Properties predicted by machine learning for possibly hypothetical materials.

ML-r2SCAN+rVV10 shifted to the HSE06 gap gives BaHgS2 (P4/mmm) a direct contribution to the absorption coefficient at 589 nm of 1.0 per μm.